Surrogate-model predictions

{"compound": "film of cubic VN(100) on tetragonal TaO2(100)", "method": "ML-predicted r2SCAN+rVV10", "work of separation per unit area [J m⁻²]": 1.8}
{"compound": "film of cubic LaPd3(110) on hexagonal WN(10-12)", "method": "ML-predicted r2SCAN+rVV10", "work of separation per unit area [J m⁻²]": 3.79}
{"compound": "film of α-Ga(111) on cubic LaTe(100)", "method": "ML-predicted r2SCAN+rVV10", "work of separation per unit area [J m⁻²]": 1.25}
{"compound": "film of cubic ScSb(100) on face-centered cubic Ag(110)", "method": "ML-predicted r2SCAN+rVV10", "work of separation per unit area [J m⁻²]": 1.39}
{"compound": "film of hexagonal close-packed Os(10-10) on orthorhombic CaH2(001)", "method": "ML-predicted r2SCAN+rVV10", "remark": "this method failed a lab check: work of separation", "work of separation per unit area [J m⁻²]": 1.91}
{"compound": "film of cubic Rb2Te(111) on orthorhombic KCuO2(010)", "method": "ML-predicted r2SCAN+rVV10", "work of separation per unit area [J m⁻²]": 0.47}
{"compound": "film of orthorhombic Si2N2O(100) on tetragonal CdAs2(110)", "method": "ML-predicted r2SCAN+rVV10", "work of separation per unit area [J m⁻²]": 1.57}
{"compound": "film of L12 ThRh3(111) on MAX-phase Ti2GaN(0001)", "method": "ML-predicted r2SCAN+rVV10", "work of separation per unit area [J m⁻²]": 5.17}
{"compound": "Fd-3m LaPt2(111) on P4/mcc NbTe4(111)", "method": "ML-predicted r2SCAN+rVV10", "work of separation per unit area [J m⁻²]": 2.47}
{"compound": "film of face-centered cubic Ag(111) on orthorhombic AlGaN2(010) [wurtzite (10-10)]", "method": "ML-predicted r2SCAN+rVV10", "remark": "this method failed a lab check: work of separation", "work of separation per unit area [J m⁻²]": 1.45}
{"compound": "film of L12 ThRh3(110) on tetragonal La2O2Te(103)", "method": "ML-predicted r2SCAN+rVV10", "remark": "this method failed a lab check: work of separation", "work of separation per unit area [J m⁻²]": 1.95}
{"compound": "film of orthorhombic OsP2(010) on rhombohedral MgTiO3(0001)", "method": "ML-predicted r2SCAN+rVV10", "work of separation per unit area [J m⁻²]": 0.46}
{"compound": "film of monoclinic MoO2(10-1) on hexagonal Co(10-11)", "method": "ML-predicted r2SCAN+rVV10", "work of separation per unit area [J m⁻²]": 2.34}
{"compound": "film of cubic TiRu(110) on tetragonal Bi2O2Se(103)", "method": "ML-predicted r2SCAN+rVV10", "remark": "this method failed a lab check: work of separation", "work of separation per unit area [J m⁻²]": 2.92}
{"compound": "film of tetragonal Zr3Te(110) on tetragonal InGaAs2(001) [zincblende (100)]", "method": "ML-predicted r2SCAN+rVV10", "remark": "this method failed a lab check: work of separation", "work of separation per unit area [J m⁻²]": 3.33}
{"compound": "film of orthorhombic antiperovskite Ba3GeO(010) on TiO2(112) (I41/amd)", "method": "ML-predicted r2SCAN+rVV10", "work of separation per unit area [J m⁻²]": 1}